Estimates, from a fitted model

# ML-estimated Debye temperature [K]; ML-estimated formation energy [eV/atom]; ML-estimated bulk modulus [GPa]
ytterbium cadmium silicide YbCdSi: 250 -0.51 72
Nb7Sc3B12C: 780 -0.89 240
intermetallic Re0.82Mo0.18: 360 0.02 350
LaNi2P1.63Ge0.37: 400 -0.98 120
intermetallic YCu2Pb: 240 -0.36 80
B2.09Mo5P0.91: 500 -0.42 280
ErAs2Rh2: 290 -0.92 140
Bi4Pb4S11: 190 -0.40 43
LaNi2P0.9Ge1.1: 370 -0.87 120
chromium sulfide CrS4: 260 -0.47 21
NaSiPt3: 250 -0.62 160
YbTi2Se: 270 -0.98 90
NaGe13: 300 0.00 60
Nb0.2B2Mo0.8: 750 -0.47 280
Sc3BAsC: 530 -1.02 130
ordered SrS0.5Se0.5: 290 -2.41 50
lanthanum manganese phosphide LaMn3P: 330 -0.68 90
intermetallic CeRhAl4Ga2: 350 -0.63 100
YbBr0.01Cl0.99O: 250 -3.33 49
europium platinum oxide EuPt3O4: 290 -1.32 210
TmMgGe: 320 -0.71 73
molybdenum rhenium silicide Mo4.09Re0.91Si3 (#140): 450 -0.38 250
intermetallic Cu2La3: 150 -0.18 38
B2Zn2Fe: 510 -0.15 150